GeV2O6 in P4_2/mnm by ML-r²SCAN+U → predicted direct gap E_g^dir 1.08 eV
Li2Ba3Te2F4 in I4/mmm by ML-r2SCAN → cohesive energy per atom 4.59 eV/atom
Pd2RhSb in P4/mmm by ML-r2SCAN → interband ε_2 at 0.75 eV 32.8
Th3In6Cu5Ir3Pd in P-3m1 by ML-r2SCAN → elastic constant C11 183 GPa
B2NbO5 in I4/m by ML-r²SCAN + SOC → valence-band spin-splitting energy 0.00 meV
PbThBr6 in R-3 by ML-r²SCAN+U → density ρ 5.00 g/cm3
K3Na3AcB2O15 in P3_1 by ML-r2SCAN → electron effective mass in the ab plane 12.2 m0
MoMnFe6 in P4/mmm by ML-r2SCAN → interband ε_2 at 3 eV 21.6